# Values estimated by a neural network for known or invented materials (not first-principles results)

Ag₃Ge₅P₆ in I4̄3m / ML-r2SCAN / band-gap shift per unit pressure -12 meV/GPa
Ba₅SnPo₃Te₃ in P1 / ML-r2SCAN+rVV10 / hole density-of-states effective mass 1.78 m_0
AgCr₄SnS₈ in F4̄3m / ML-r2SCAN / density of states at the Fermi energy 0.248 per eV per atom
LuFe₂Co₃ in P6̄2m / ML-r2SCAN / percentage of solar radiation absorbed by an opaque slab 37.5 %
amorphous Al57Ga43 oxide / ML-r2SCAN with HSE06's shift (remark: a learned potential made the glass; this method failed a lab check) / n (λ = 633 nm) 1.764
As₃Pt₂Ge in Pnma / ML-r2SCAN / density of states at the Fermi energy 0.254 per eV per atom
C₁₂H₁₂HgI₂N₂ in P1̄ / ML-HSE06 / predicted direct band gap 3.30 eV
K₂MgO₂ in I4/mmm, 300 K / ML-r2SCAN+U / frequency below which phonons contribute 50% of κ_L 92 cm^-1
Pt₄AgAu in P3m1, (101̄3) slab / ML-r2SCAN / isotropic surface stress f (tensile positive) 2.92 N/m
PbHfO₄ in Pc / ML-r2SCAN / magnetic moment per atom 0.000 μB per atom
Ho24Zn3Sn21PdRu7 in Pnma / ML-r2SCAN / modulus of elasticity in tension 116 GPa
SrAl₂Te₄S₃ in Cccm, 300 K / ML-r2SCAN+rVV10 / phononic thermal diffusivity 0.60 mm²/s